Surrogate-model predictions

We ran ML-estimated r2SCAN+rVV10 on the tetragonal FePt (100)/cubic CoSi2 (111) interface and found that its work of separation is 3.7 J/m². We ran ML-estimated r2SCAN+rVV10 on Y(0001) on PbWO4(001) (scheelite structure) (remark: this method failed a lab check: a work of adhesion's change between two substrates) and found that its work of separation is 2.09 J/m². When I41md NbAs(001) on R-3m Al4C3(0001) is calculated with ML-estimated r2SCAN+rVV10 (remark: this method failed a lab check: work of separation), the work of separation is 2.36 J/m². We ran ML-estimated r2SCAN+rVV10 on the HfC (110)–Au (001) interface (remark: this method has passed no lab check, and failed one on pairs that react) and found that its work of separation is 3.14 J/m².